1L ZrSe3 contacted by VTe2 by ML-r²SCAN+rVV10 with HSE06 band edges (remark: this method failed a lab check) => n-type Schottky barrier height 0.42 eV
1L SnS2 contacted by Rh(111) by ML-r²SCAN+rVV10 with HSE06 band edges (remark: this method failed a lab check) => n-type Schottky barrier height 0.43 eV
monolayer α-In2Se3 (octahedral In down) on NiSi2(111) by ML-r²SCAN+rVV10 with HSE06 band edges (remark: this method failed a lab check) => n-type Schottky barrier height -0.44 eV
1L WSSe (S side down) contacted by Hf(0001) by ML-r²SCAN+rVV10 with HSE06 band edges (remark: this method failed a lab check) => n-type Schottky barrier height 0.76 eV
1L ZrS2 contacted by Sb(0001) by ML-r²SCAN+rVV10 with HSE06 band edges (remark: this method failed a lab check) => n-type Schottky barrier height 0.25 eV
1L MoTe2 contacted by Pt(100) by ML-r²SCAN+rVV10 with HSE06 band edges (remark: this method failed a lab check) => n-type Schottky barrier height 0.82 eV
monolayer ZrSe2 on ZrTe2 by ML-r²SCAN+rVV10 with HSE06 band edges (remark: this method failed a lab check) => n-type Schottky barrier height 0.26 eV
1L MoSSe (S side down) contacted by Sn(101) by ML-r²SCAN+rVV10 with HSE06 band edges (remark: this method failed a lab check) => n-type Schottky barrier height 0.38 eV
1L BiOCl contacted by Ru(10-11) by ML-r²SCAN+rVV10 with HSE06 band edges (remark: this method failed a lab check) => n-type Schottky barrier height -0.31 eV
monolayer PdS2 on Sb(0001) by ML-r²SCAN+rVV10 with HSE06 band edges (remark: this method failed a lab check) => n-type Schottky barrier height 0.47 eV
1L WS2 contacted by NbC(100) by ML-r²SCAN+rVV10 with HSE06 band edges (remark: this method failed a lab check) => n-type Schottky barrier height 0.23 eV
1L h-BN contacted by Y(10-10) by ML-r²SCAN+rVV10 with HSE06 band edges (remark: this method failed a lab check) => n-type Schottky barrier height 1.41 eV
1L α-In2Se3 (octahedral In down) contacted by In(101) by ML-r²SCAN+rVV10 with HSE06 band edges (remark: this method failed a lab check) => n-type Schottky barrier height -0.55 eV
1L WSi2N4 contacted by Re(10-10) by ML-r²SCAN+rVV10 with HSE06 band edges (remark: this method failed a lab check) => n-type Schottky barrier height 0.76 eV
monolayer antimonene on NbC(100) by ML-r²SCAN+rVV10 with HSE06 band edges (remark: this method failed a lab check) => n-type Schottky barrier height 0.43 eV
1L phosphorene contacted by Os(0001) by ML-r²SCAN+rVV10 with HSE06 band edges (remark: this method failed a lab check) => n-type Schottky barrier height 0.45 eV